ML estimates for real and hypothetical materials (not simulated directly).

a-Dy₀.₈Ta₀.₂O₁.₂₄N₀.₃₁/4H-SiC by ML-r2SCAN with hybrid band edges (remark: a learned potential made the glass; this method failed a lab check; 4f levels left out) → CBO (insulator minus the semiconductor) 0.0 eV
a-Tm₀.₇Hf₀.₃O₁.₄₁N₀.₁₆/4H-SiC by ML-r2SCAN with hybrid band edges (remark: a learned potential made the glass; this method failed a lab check; 4f levels left out) → CBO (insulator minus the semiconductor) 0.3 eV
amorphous Ti0.9Zn0.1O1.9 on InP by ML-r2SCAN with hybrid band edges (remark: a learned potential made the glass; this method failed a lab check) → CBO (insulator minus the semiconductor) 1.3 eV
a-B₀.₈Hf₀.₂O₁.₃₇N₀.₁₅/1L-MoSe₂ by ML-r2SCAN with hybrid band edges (remark: a learned potential made the glass; this method failed a lab check) → CBO (insulator minus the semiconductor) 2.5 eV
a-Y₀.₆Nb₀.₄O₁.₉/gallium nitride by ML-r2SCAN with hybrid band edges (remark: a learned potential made the glass; this method failed a lab check) → CBO (insulator minus the semiconductor) 1.1 eV
a-Ga₂Ba₂O₅/indium arsenide by ML-r2SCAN with hybrid band edges (remark: a learned potential made the glass; this method failed a lab check) → CBO (insulator minus the semiconductor) 2.5 eV
a-Si₀.₆Lu₀.₄O₁.₈/SiGe₃ by ML-r2SCAN with hybrid band edges (remark: a learned potential made the glass; this method failed a lab check) → CBO (insulator minus the semiconductor) 3.2 eV
a-Be₀.₉Pr₀.₁O₁.₀₅/gallium nitride by ML-r2SCAN with hybrid band edges (remark: a learned potential made the glass; this method failed a lab check; 4f levels left out) → CBO (insulator minus the semiconductor) 2.6 eV
a-Nb₀.₇Ga₀.₃O₂.₂/gallium nitride by ML-r2SCAN with hybrid band edges (remark: a learned potential made the glass; this method failed a lab check) → CBO (insulator minus the semiconductor) 1.0 eV
a-Si₀.₈La₀.₂O₁.₉/germanium by ML-r2SCAN with hybrid band edges (remark: a learned potential made the glass; this method failed a lab check) → CBO (insulator minus the semiconductor) 4.0 eV
a-Al₀.₆Mn₀.₄O₁.₇/gallium nitride by ML-r2SCAN with hybrid band edges (remark: a learned potential made the glass; this method failed a lab check) → CBO (insulator minus the semiconductor) 1.2 eV
amorphous B0.9Be0.1O1.45 on GaN by ML-r2SCAN with hybrid band edges (remark: a learned potential made the glass; this method failed a lab check) → CBO (insulator minus the semiconductor) 4.7 eV